Neural-network predictions for known or invented materials

a CoAl(110) coating on WO₃(010) was studied in ML-r2SCAN+rVV10 with HSE06 band edges, where its electron barrier equals -0.10 eV.
an Au(111) coating on CeO₂(111) was studied in ML-r2SCAN+rVV10 with HSE06 band edges, where its electron barrier equals 0.99 eV.
Within ML-r2SCAN+rVV10 with HSE06 band edges, a CoAl(110) coating on KTaO₃(110) is found to have an electron barrier of -0.30 eV.
a Cu(001) coating on baddeleyite-structured ZrO₂(1̄11) was studied in ML-r2SCAN+rVV10 with HSE06 band edges, where its electron barrier equals 1.43 eV.
an Ag(111) coating on CaSnO₃(001) was studied in ML-r2SCAN+rVV10 with HSE06 band edges, where its electron barrier equals 0.91 eV.
Within ML-r2SCAN+rVV10 with HSE06 band edges, a Ni(111) coating on YTaO₄(010) is found to have an electron barrier of 1.24 eV.
Within ML-r2SCAN+rVV10 with HSE06 band edges, a Sn(100) coating on Sr-terminated SrSnO₃(010) is found to have an electron barrier of 0.21 eV.
an Ir(001) coating on NaCl(001) was studied in ML-r2SCAN+rVV10 with HSE06 band edges, where its electron barrier equals 3.17 eV.
a Na(110) coating on anatase-structured TiO₂(101) was studied in ML-r2SCAN+rVV10 with HSE06 band edges, where its electron barrier equals -0.08 eV.
Within ML-r2SCAN+rVV10 with HSE06 band edges, a Ca(111) coating on ScN(001) is found to have an electron barrier of -0.52 eV.
Ir(001) on La2SiO5(−101) (X1 oxyorthosilicate structure) was studied in ML-r2SCAN+rVV10 with HSE06 band edges, where its electron barrier equals 3.43 eV.
Within ML-r2SCAN+rVV10 with HSE06 band edges, a Ba(110) coating on La₂SiO₅(100) is found to have an electron barrier of 1.25 eV.
a Bi(0001) coating on Sn-terminated SrSnO₃(010) was studied in ML-r2SCAN+rVV10 with HSE06 band edges, where its electron barrier equals 1.00 eV.
Within ML-r2SCAN+rVV10 with HSE06 band edges, a Cu(111) coating on La₂SiO₅(1̄01) is found to have an electron barrier of 2.84 eV.
Cu(001) on Ga2O3(100) (β-gallia structure) was studied in ML-r2SCAN+rVV10 with HSE06 band edges, where its electron barrier equals 0.43 eV.
Within ML-r2SCAN+rVV10 with HSE06 band edges, Ru(0001) on CaF2(110) (fluorite structure) is found to have an electron barrier of 4.32 eV.